Estimates for ideal, clean interfaces

| Compound | Theory | Remark | Work of separation [J/m²] |
|---|---|---|---|
| Fm-3m ZrB12(100) on P42/n Nb3Si(100) | ML-r2SCAN+rVV10 | - | 4.2 |
| BaNbO3(100) with a ScNi2(111) overlayer | ML-r2SCAN+rVV10 | - | 2.9 |
| hexagonal CdS(11-20) with an InP(110) overlayer | ML-r2SCAN+rVV10 | - | 0.6 |
| ThTe(110) with a Zr3Te(100) overlayer | ML-r2SCAN+rVV10 | - | 2 |
| DyH2(111) with a Nb2AlC(10-10) overlayer | ML-r2SCAN+rVV10 | - | 1.7 |
| Os(0001) with a Fe(110) overlayer | ML-r2SCAN+rVV10 | - | 5.8 |
| P42/mnm CoGa3(111) on Pnma LaAsTe(001) | ML-r2SCAN+rVV10 | this method failed a lab check: work of separation | 1.3 |
| MgV2O6(001) with a RhTe(10-10) overlayer | ML-r2SCAN+rVV10 | this method failed a lab check: work of separation | 0.3 |